## interface of Zn0.4375Mg0.5625Se0.3125Te0.6875 with In0.125Al0.1875Ga0.6875Sb, pseudomorphic on In0.4375Ga0.5625Sb(001)
ML-HSE06+SOC results
remark: this method failed a lab check
conduction band step from Zn0.4375Mg0.5625Se0.3125Te0.6875 to In0.125Al0.1875Ga0.6875Sb: -0.45 eV

## interface of AlGaP (Al content 75%) with In0.3125Ga0.6875As0.3125P0.6875, pseudomorphic on GaP(001)
ML-HSE06+SOC results
remark: this method failed a lab check
conduction band step from Al0.75Ga0.25P to In0.3125Ga0.6875As0.3125P0.6875: 0.32 eV